Estimates for ideal, clean interfaces

ML-predicted r²SCAN+rVV10 predicts that I-43m Pd16S7(110) on P-6m2 MoC(10-10) has an ideal work of separation of 3.08 J/m².
ML-predicted r²SCAN+rVV10 predicts that orthorhombic Pd3S (001) with a C49 ZrSi2 (021) overlayer has an ideal work of separation of 2.9 J/m².
ML-predicted r²SCAN+rVV10 gives C49 ZrSi2 (001) with an orthorhombic V3B4 (001) overlayer an ideal work of separation of 4.31 J/m².
ML-predicted r²SCAN+rVV10 gives Fm-3m HfC(100) on Pm-3m MgAg(111) an ideal work of separation of 1.87 J/m².
ML-predicted r²SCAN+rVV10 gives orthorhombic W2C (010) with a cubic YB12 (111) overlayer an ideal work of separation of 5.45 J/m².
ML-predicted r²SCAN+rVV10 gives TiAl (101) on top of zircon-type YVO4 (100) (remark: this method failed a lab check: a work of adhesion's change between two substrates) an ideal work of separation of 1.6 J/m².
ML-predicted r²SCAN+rVV10 predicts that Ga (010) on top of rock salt-type HfC (001) (remark: this method has passed no lab check, and failed one on pairs that react) has an ideal work of separation of 2 J/m².
ML-predicted r²SCAN+rVV10 gives CrB-type TaB (010) with an orthorhombic CaTi2O4 (001) overlayer an ideal work of separation of 3.19 J/m².
ML-predicted r²SCAN+rVV10 gives TiN (001) on top of fluorite-type BaF2 (110) (remark: this method failed a lab check: a work of adhesion's change between two substrates) an ideal work of separation of 0.58 J/m².
ML-predicted r²SCAN+rVV10 predicts that body-centered tetragonal In (110) with a cubic YZn (100) overlayer has an ideal work of separation of 2.27 J/m².
ML-predicted r²SCAN+rVV10 gives orthorhombic K2PtS2 (001) with a tetragonal CaMoO4 (001) overlayer an ideal work of separation of 0.41 J/m².
ML-predicted r²SCAN+rVV10 gives α-Ti3SiC2 (10-12) with a B2 VTc (100) overlayer an ideal work of separation of 4.81 J/m².
ML-predicted r²SCAN+rVV10 predicts that hexagonal ZrNi3 (10-10) with a rutile RuO2 (101) overlayer has an ideal work of separation of 3.84 J/m².
ML-predicted r²SCAN+rVV10 predicts that α-Al (111) with a hexagonal LiPd (10-10) overlayer has an ideal work of separation of 3.44 J/m².
ML-predicted r²SCAN+rVV10 gives cubic Nb3Ge (111) with a hexagonal PdTe (0001) overlayer an ideal work of separation of 3.46 J/m².
ML-predicted r²SCAN+rVV10 gives R-3m Sr2NBr(0001) on Pnnm FeAs2(010) an ideal work of separation of 0.39 J/m².